# Estimates from a network trained on simulations for materials that may not exist (not calculations)

Calculations on Ca2O17P6 (P21) with ML-r2SCAN shifted to the HSE06 gap yield a maximum theoretical PV efficiency for a 0.5-micrometer-thick absorber (direct absorption only) of 0 %.

Calculations on GaO12Sm3Sr4 (P4/m) with ML-r2SCAN+U shifted to the HSE06 gap yield a maximum theoretical PV efficiency for a 0.5-micrometer-thick absorber (direct absorption only) of 0 %.

Calculations on Mg4MnO5 (P-1) with ML-r2SCAN+U shifted to the HSE06 gap yield a maximum theoretical PV efficiency for a 0.5-micrometer-thick absorber (direct absorption only) of 0 %.

With ML-r2SCAN+U shifted to the HSE06 gap, we obtain for CuBe2CoO4 (P63/mmc) a maximum theoretical PV efficiency for a 0.5-micrometer-thick absorber (direct absorption only) of 0 %.

With ML-r2SCAN shifted to the HSE06 gap, we obtain for Cd2MgRhO6 (C2/m) a maximum theoretical PV efficiency for a 0.5-micrometer-thick absorber (direct absorption only) of 28 %.

With ML-r2SCAN shifted to the HSE06 gap + SOC, we obtain for BaCaO8SrV2 (R-3) a maximum theoretical PV efficiency for a 0.5-micrometer-thick absorber (direct absorption only) of 0 %.

With ML-r2SCAN shifted to the HSE06 gap, we obtain for Cu4Ge2S7Sr (C2) a maximum theoretical PV efficiency for a 0.5-micrometer-thick absorber (direct absorption only) of 19 %.

With ML-r2SCAN+rVV10 shifted to the HSE06 gap, we obtain for Al3ZnGaAg10Se2S10 (P1) a maximum theoretical PV efficiency for a 0.5-micrometer-thick absorber (direct absorption only) of 18 %.